Approximate values from a learned model for possibly hypothetical materials.

ML-r2SCAN and r2SCAN+rVV10 run on monoclinic zinc gallium selenide (P2_1/m) finished: static dielectric constant κ = 9.9
ML-r²SCAN run on orthorhombic AsCoP (Pbca) finished: static dielectric constant κ = 32.1
ML-r2SCAN+U, with HSE06's ε∞ run on GaZrF6 (P-1) finished: static dielectric constant κ = 7.8
ML-r2SCAN and HSE06 run on tetragonal BaO10Si4Zn (P4/ncc) finished: static dielectric constant κ = 6.36
ML-r2SCAN and HSE06 run on monoclinic F2NaO2Os (P2_1/c) finished: static dielectric constant κ = 14.7
ML-r²SCAN run on hexagonal Ba2H3NO6 (P-62m) finished: static dielectric constant κ = 8.7
ML-PBE0 run on monoclinic CaHf5O14W (P2_1) finished: static dielectric constant κ = 23.2
ML-r2SCANh run on rhombohedral BaO6Sc2Sn (R3m) finished: static dielectric constant κ = 16.7
ML-HSE run on Yb2CaGeO6 (Pca21) finished: static dielectric constant κ = 13.7
ML-r2SCAN+U, with PBEsol+U's ε∞ run on tetragonal Be19CoO20 (P-4m2) finished: static dielectric constant κ = 7.1
ML-r²SCAN run on rhombohedral Al2Mo2O15Sc4 (R-3) finished: static dielectric constant κ = 37.3
ML-r²SCAN run on monoclinic C4KN4NiRb (C2/c) finished: static dielectric constant κ = 4.77